Every entry in this file is a machine-learned estimate of what the listed functional would return, not a calculated or measured result. Some random noise has been added.

When the nearest-neighbour configuration of Ag at an interstitial site and one Zn atom in place of a host Si atom in hafnon, HfSiO4 is treated with surrogate HSE06, the pair binding energy (neutral charge states, negative if unbound) is about 6.4 eV.
This section concerns the Os(0001)/HfO2(101) (tetragonal zirconia structure) interface after the addition of S at a coverage of 0.86 ML (remark: this method failed a lab check: a work of adhesion's change between two substrates), whose relaxed separation work in surrogate r2SCAN+rVV10 is 0.5 J/m2.
For reference, the surrogate HSE06 defect-pair binding energy for the Al_i defect adjacent to Au at a site normally held by Ge in SiGe, ordered as zinc blende (the real alloy is random) (remark: all defects neutral) is 1.8 eV.
Here the pair stabilization energy (energy saved by combining two neutral defects into a neutral complex) for substitutional La with a single S interstitial as its nearest neighbour in Ge is given by surrogate HSE06 as 1.85 eV.
The predicted pair binding strength (energy by which the neutral pair lies below its separate neutral constituents) for an added Ni atom on top of the layer adjacent to Al on the Mo sublattice in monolayer MoS2, using surrogate HSE06, is about 2.23 eV.
For monolayer WS2 in which an empty W lattice site has captured the Al adatom, we find the surrogate HSE06 neutral-state binding energy to be 4.86 eV.
